hydrogen in gold at 550 K by ML-r2SCAN => Gibbs free energy of grain boundary segregation -0.1 eV
gold in copper at 800 K by ML-r2SCAN => Gibbs free energy of grain boundary segregation -0.3 eV
C dissolved in Co (hcp) at 400 K by ML-r2SCAN => Gibbs free energy of grain boundary segregation -0.6 eV
iridium in nickel at 650 K by ML-r2SCAN => Gibbs free energy of grain boundary segregation -0.2 eV
Bi in Co at 400 K by ML-r2SCAN => Gibbs free energy of grain boundary segregation -1.1 eV
chlorine in aluminum at 750 K by ML-r2SCAN => Gibbs free energy of grain boundary segregation -1.4 eV
Ca in Ta at 850 K by ML-r2SCAN => Gibbs free energy of grain boundary segregation -1.2 eV
sodium in silver at 700 K by ML-r2SCAN => Gibbs free energy of grain boundary segregation -0.2 eV